Estimated by a model fitted to DFT

| Formula | Functional | Remark | Result |
|---|---|---|---|
| Ca(111) on LiF(110) (rock salt structure) | ML-r²SCAN+rVV10 | this method failed a lab check: a work of adhesion's change between two substrates | reversible work per unit area to separate the interface into two free surfaces 0.6 J m⁻² |
| monoclinic TaSe<sub>3</sub>(001)/rhombohedral KErS<sub>2</sub>(0001) stack | ML-r²SCAN+rVV10 | this method failed a lab check: work of separation | work per unit area to separate the interface into two free surfaces 0.4 J m⁻² |